compound	symmetry	functional	formation energy [eV/atom]
ZrFe2Ge2	I4/mmm	ML-r2SCAN meta-GGA	-0.33